Calculated results with some random noise added

Q: What does approximate HSE06 give for the As_Ga-Be_Ga pair in zinc-blende GaAs?
A: The transition level above valence band (+1/0) is 0.39 eV.

Task: estimate the approximate HSE06 result for interstitial Cr [+1] in ZnS (F-43m) (zinc-blende, unpaired electrons: 5).
Answer: migration enthalpy (in all three dimensions) 0.68 eV